formula & symmetry & system & method & result \\
\hline
Sc6RuAs2 & P-62m, No. 189 & - & ML-r2SCAN & stiffness coefficient c13 62 GPa \\
SrSc2S4 & Pnma, No. 62 & at 300 kelvin & ML-r2SCAN & percentage contribution of four-phonon processes to the scattering of heat-carrying phonons 5.67 \\
Pm15UAg6Sb & P-3, No. 147 & - & ML-r2SCAN & Poisson ratio (ν) 0.325 \\
La2TlAgSb4 & P-4m2, No. 115 & - & ML-r²SCAN+rVV10 & stiffness coefficient c12 45 GPa \\
LiSbSe2 & C2/c & - & ML-r²SCAN+rVV10 & predicted bandgap volume deformation potential αV 5.52 eV \\
MnFeGe2O6 & C2/c, No. 15 & at 300 kelvin & ML-r²SCAN+U & phonon frequency below which 90% of the heat is carried 178 1/cm \\
BaY2NiO5 & Immm, No. 71 & at 300 kelvin & ML-r²SCAN+U & κ_lat (grain size 100 nm) 2.76 W/m-K \\
Bi6GeTe10 & C2, No. 5 & - & ML-HSE06 & predicted minimum direct band gap 0.89 eV \\